README: all listed values are machine-learned estimates of what the stated method would give and should not be cited as calculations or measurements. Some random noise has been added.

Next is the Zn_i defect at the interface between Ca5Ge3 and Si(001) (remark: an idealized interface), where surrogate r2SCAN puts the energy of segregation (dopant at the optimal interface site minus dopant in the semiconductor) at -1.8 eV.
Result for one Cl atom in an interstitial position at the Ge(001) face beneath a layer of amorphous La0.6Al0.4O1.5 (remark: an idealized interface; a learned potential made the glass), surrogate r2SCAN level, segregation energy (best interface site versus semiconductor bulk, negative values favour pile-up): -3.3 eV.
The short answer is that the surrogate HSE06 complex binding energy (sum of the two neutral formation energies minus that of the neutral pair) for an interstitial Mn atom and one Na atom in place of a host In atom on neighbouring sites in bixbyite In2O3 is 4.9 eV.
The surrogate r2SCAN result for the bulk-to-interface transfer energy (dopant energy at the best interface site minus that in the semiconductor) of the AuSn (relaxed from COD 1510301)/Si(001) interface with In occupying one Si site (remark: an idealized interface) is -1.5 eV.
Q: What is the surrogate r2SCAN energy of segregation (dopant at the optimal interface site minus dopant in the semiconductor) for an extra Cr atom between lattice sites at the interface that SiGe(001) forms with Rh (remark: an idealized interface)? A: about -2.1 eV.
Surrogate HSE06 predicts the association energy (energy released on pairing, with all species neutral) for the first-neighbour pair formed by the Ba-on-Ge substitution and a single Pt interstitial in germanium to be 1.90 eV.
The surrogate r2SCAN number for the interfacial work of separation of the Sn(100)/TiSi2(010) (C49 structure) interface with Cl at a coverage of 0.62 ML (remark: not checked against measurements) is about 0.09 J/m2.
We report the surrogate r2SCAN best-site segregation energy (interface minus semiconductor interior) for one vanadium atom in an interstitial position at the interface of SiGe(110) with an overlayer of Nb3Ge (remark: an idealized interface) as about -1.8 eV.
Note on an extra Au atom between lattice sites and a single Br atom replacing O in adjacent positions in the InGaZnO4 lattice (remark: all defects neutral): binding energy with surrogate HSE06 is about 0.6 eV.
The relaxed work of separation obtained with surrogate r2SCAN for an overlayer of Bi(0001) on B-ended aluminium diboride-type HfB2(0001) with B at 7.2 atoms per nm² at the buried interface (remark: not checked against measurements) is 0.0 J/m2.
